ML estimates for real and hypothetical materials (not first-principles results):

With ML-r2SCAN+rVV10, we obtain for lithium zinc tin telluride (Li$_{2}$ZnSnTe$_{4}$) in P4/ncc a B/G ratio of 2.22.
Calculations on the Sm-Cu-Ag compound Sm$_{3}$Cu$_{2}$Ag in P$\bar{3}$m1 with ML-r²SCAN yield a small-sphere absorption in water over the 700–1350 nm range of 7.69 μm²/μm³.
With ML-r²SCAN, we obtain for Cr2RhCu in Cmcm a smallest principal plasma frequency of 1.88 eV.
Calculations on lithium iridium hydride (LiIr$_{2}$H$_{6}$) in Fm$\bar{3}$m with ML-r²SCAN yield a density of states at the Fermi energy of 0.175 per eV per atom.
With ML-r²SCAN, we obtain for the Ni-Co-Zn compound NiCo$_{5}$Zn$_{6}$ in P2/m a reflectance at 450 nm of 49.6 %.
Calculations on a neutral Ti vacancy in Ti2Re in P2/m (Ti-rich) with ML-r²SCAN yield a ΔE$_{f}$ without atomic relaxation of 3.18 eV.
With ML-r²SCAN, we obtain for barium calcium rhodium carbide (BaCaRh$_{4}$C$_{4}$) in Pmm2 an estimated band gap including spin-orbit coupling of 0.01 eV.
With ML-r2SCAN+rVV10, we obtain for lithium copper bromide (Li$_{4}$CuBr$_{5}$) in C2/m a SOC-corrected formation energy of -1.41 eV per atom.